Estimates for ideal, clean interfaces

| Crystal | Theory | Interface separation energy [J m⁻²] |
|---|---|---|
| orthorhombic perovskite YScO3(001)/cubic OsSi(110) stack | ML-r²SCAN+rVV10 | 2.06 |
| hexagonal YSi2(10-10)/tetragonal TiAlN2(001) [rock salt (100)] stack | ML-r²SCAN+rVV10 | 2.58 |